# Estimates from a network trained on simulations (not calculations)

According to ML-r2SCAN+D3, a-As$_{63}$Ge$_{25}$Te$_{12}$ (remark: a learned potential made the glass) has a formation energy of 0.1 eV/atom.
According to ML-r2SCAN with HSE06 band edges, Ga on Ba's site in BaGa2Ge2O8 (space group P21/c) (in the growth that favours it most) (remark: further charges may be stable) has a formation energy with Fermi level in mid gap of 2.7 eV.
According to ML-r2SCAN+rVV10, a-Ge$_{52}$In$_{12}$Se$_{36}$ (remark: a learned potential made the glass) has a formation energy of -0.1 eV/atom.
At the ML-HSE06 hybrid DFT level, the (0001) surface of LaF3 (space group R-3c) (from the bulk band edges) shows an ionization potential of 10.5 eV.
According to ML-r2SCAN+rVV10, the (01-12) surface of BaMg2SSe2 (space group P-3m1) has an ionization potential of 4.6 eV.
According to ML-GW (G0W0@r2SCAN), SrSc$_{2}$(P$_{2}$S$_{7}$)$_{2}$ (space group P$\bar{1}$, #2) has a predicted band gap of 3.8 eV.
At the ML-r2SCAN meta-GGA level, amorphous Si62La38 oxide (remark: a learned potential made the glass) shows a predicted gap with tail states of 4.6 eV.
According to ML-DFT-LDA, a (103)-oriented surface of LiYGaPN$_{4}$ (space group I$\bar{4}$, #82) has an ionization potential of 4.7 eV.